Machine-learning estimates, not calculations

estimated HSE06 predicts that Nb substituting for Hf next to an extra, interstitial F atom in monoclinic HfO2 (remark: shallow levels aren't counted) has a +1/0 level, VBM-referenced of 0.9 eV.

estimated HSE06 predicts that Ta_int in the +3 charge state in zircon, ZrSiO4 has a long-range migration barrier of 0.63 eV.

ML-predicted HSE06 predicts that the nearest-neighbour pair of one Ca atom in place of a host C atom and Ti occupying one Si site in 4H-SiC has a charge-neutral pair binding energy of 1.26 eV.

ML-predicted r2SCAN gives N migration by the vacancy mechanism in Si in Fd-3m (diamond-cubic, on Si's site, paired with a vacancy of Si, charge +1) a rate-limiting migration barrier of 2.86 eV.

estimated HSE06 gives the +4 state of interstitial Si atoms in WS2 (bulk 2H) a migration barrier of 1.63 eV.

surrogate HSE06 gives an extra, interstitial oxygen atom beside a Mg_Hf substitution in HfZrO4 in Pc (an ordered alloy) a charge-conserving binding energy for Mg_Hf(-2) + O_i(0) → Mg_Hf–O_i(-2) of 0.51 eV.

surrogate HSE06 predicts that strontium at a lanthanum site beside tin substituting for lanthanum in hexagonal La2O3 in P-3m1 (remark: shallow levels aren't counted) has an energy of the -2/-4 transition above the valence band top of 4.98 eV.

estimated HSE06 gives As substituting for O next to Se substituting for O in bixbyite Y2O3 (remark: shallow levels aren't counted) a +7/+5 level, VBM-referenced of 0.15 eV.